Values estimated by a neural network for materials that may not exist:

When monoclinic BaO<sub>8</sub>P<sub>2</sub>V in No. 12 is calculated with ML-r²SCAN+U, the effective hole mass is 8 m₀.
We ran ML-r²SCAN+rVV10 on Ba2GeP3 in P21/c and found that its effective hole mass is 1.1 m₀.
We ran ML-r²SCAN+rVV10 on K3IrO in Pm-3m and found that its effective hole mass is 3.0 m₀.
When fluor-topaz (Al<sub>2</sub>F<sub>2</sub>O<sub>4</sub>Si) is calculated with ML-r2SCAN, the effective hole mass is 2.7 m₀.
We ran ML-r2SCAN on monoclinic LiNaSc<sub>2</sub>Se<sub>4</sub> (lithium sodium scandium selenide) in No. 10 and found that its effective hole mass is 0.7 m₀.
When tetragonal AlCoO<sub>7</sub>Ti<sub>2</sub>Zn in No. 76 is calculated with ML-r²SCAN+U, the effective hole mass is 12 m₀.
We ran ML-r²SCAN+rVV10 on orthorhombic CaY<sub>4</sub>Te<sub>7</sub> (calcium yttrium telluride) in No. 31 and found that its effective hole mass is 0.5 m₀.
We ran ML-r2SCAN on BaTi2SiO7 in P-4 and found that its effective hole mass is 4 m₀.